Calculated results with some random noise added

AlN, calcium-for-aluminum substitution complexed with a sulfur-for-nitrogen substitution (Ca_{Al}–S_{N}) / approximate DFT-HSE06 / transition level below conduction band (+1/0) 4.38 eV
α-Al2O3 [R-3c], C on Al's site next to Cl on O's site / approximate DFT-HSE06 (remark: C_Al–Cl_O can rearrange into a lower defect) / transition level below conduction band (+1/0) 3.07 eV
monoclinic ordered Hf0.5Zr0.5O2 [Pc], lanthanum-for-zirconium substitution complexed with a nitrogen-for-oxygen substitution (La_{Zr}–N_{O}), an ordered alloy / approximate DFT-HSE06 (remark: the host may rearrange around La_Zr–N_O(+6); La_Zr–N_O(+6) may not be converged; La_Zr–N_O(+4) has rearranged away from the named sites; La_Zr–N_O(+4) may not be converged) / transition level below conduction band (+6/+4) 4.49 eV
monoclinic HfO2, sulfur-for-oxygen substitution complexed with a strontium-for-hafnium substitution (S_{O}–Sr_{Hf}) / approximate DFT-HSE06 / transition level below conduction band (0/-2) 2.86 eV
β-Ga2O3, tin-for-gallium substitution complexed with an oxygen-site vacancy (Sn_{Ga}–V_{O}) / approximate DFT-HSE06 (remark: at or just beyond a band edge in HSE06) / transition level below conduction band (+1/-1) 0.24 eV
4H-SiC [P6_3mc], gallium-for-silicon substitution complexed with an oxygen-for-carbon substitution (Ga_{Si}–O_{C}) / approximate DFT-HSE06 / transition level below conduction band (0/-1) 0.22 eV
cubic Y2O3 [Ia-3], N on O's site next to Si on Y's site / approximate DFT-HSE06 / transition level below conduction band (+2/+1) 3.64 eV
c-BN, magnesium-for-boron substitution complexed with a sulfur-for-nitrogen substitution (Mg_{B}–S_{N}) / approximate DFT-HSE06 / transition level below conduction band (+1/0) 5.37 eV